About these data: all values are estimated by a machine-learned model of the named method and are neither calculated nor measured. Some random noise has been added.

Evaluating the pair binding energy (neutral defects, positive if bound) for a silver substitutional on nitrogen adjacent to interstitial cobalt in N2 O1 Si2 (#36) with estimated DFT-HSE06 gives 5.1 eV.
For K (110) on Hf-terminated HfB$_{2}$ (0001) (aluminium diboride structure) with 6.3e14 F atoms per square centimetre between them (remark: not checked against measurements), the relaxed interfacial work of separation expected from estimated DFT-r2SCAN is 0.52 J/m2.
The entry for one N atom in place of a host Si atom at the interface of PtAl$_{2}$ (relaxed from COD 9009032) on Si (110) (remark: an idealized interface) records the estimated DFT-r2SCAN segregation energy (negative when the best interface site is more stable than a site inside the semiconductor) as about -2.8 eV.
What does estimated DFT-HSE06 give for the binding energy (positive if they attract) (between neutral defects) of C on O's site next to Pt on Al's site in theta-Al2O3 (C2/m)? about 1.2 eV.
The short answer is that the estimated DFT-r2SCAN relaxed adhesion energy (work per area to split the interface, minimized over which surface keeps the impurity) for the Ag (111)/MgAl$_{2}$O$_{4}$ (001) (spinel structure) boundary decorated with B at 4.6 atoms per nm² (remark: not checked against measurements) is 0.5 J/m2.
Applied to a defect pair of N at an interstitial site and Ru at an interstitial site in zinc-blende Si<sub>0.5</sub>Ge<sub>0.5</sub> (an ordered alloy), estimated DFT-HSE06 gives the binding energy E<sub>b</sub> (neutral pair from neutral constituents, > 0 is attractive) as about 1.5 eV.
The total binding energy (fully separated minus clustered, neutral charge states throughout) that estimated DFT-HSE06 assigns to a vacant site bordered by one Se and two B in substitutional positions in α-Ge is 2.4 eV.
What does estimated DFT-HSE06 give for the Eb (neutral defects, positive = bound) of the complex formed by a substitutional N impurity at the O site and a substitutional Y impurity at the Ti site in anatase TiO2 (I4_1/amd)? 0.3 eV.
For Rh (001)/PtCoO$_{2}$ (01$\bar{1}$2) (delafossite structure) with C at 1/3 monolayer coverage between film and substrate (remark: not checked against measurements), the interfacial work of separation at the estimated DFT-r2SCAN level of theory is 1.6 J/m2.
For the complex binding energy (energy released on pairing) for neutral defects of a zirconium interstitial defect adjacent to a substitutional antimony impurity at the phosphorus site in zinc-blende GaP (F-43m), estimated DFT-HSE06 yields 0.3 eV.
For the B_i defect sitting between the Bi film and the SiGe (100) surface (remark: an idealized interface), the estimated DFT-r2SCAN dopant segregation energy is -2.25 eV.
In this work, the overall cluster binding energy (all species neutral, positive when more stable than the fully separated parts) for a dopant-vacancy complex of composition Ge3NV in Si at the estimated DFT-HSE06 level is 3.9 eV.
Entry for interstitial vanadium held at a complex of one vacancy and three Zn on adjoining lattice sites in diamond-cubic Ge: estimated DFT-HSE06 trapping energy (energy released when the neutral cluster binds one more neutral interstitial) = about 2.4 eV.
Modelling the vacancy-dopant cluster C2SnV in diamond cubic silicon (Fd-3m) with estimated DFT-HSE06, one finds that the total complex binding energy (summed formation energies of the neutral constituents minus that of the neutral cluster) is 1.93 eV.
The entry for the interface between TiN (001) and ZrO$_{2}$ (100) (polar orthorhombic hafnia structure) containing H at a dose of 1.3e15 cm^-2 (remark: this method failed a lab check: a work of adhesion's change between two substrates) records the estimated r²SCAN+rVV10 relaxed separation work as 0.6 J/m2.
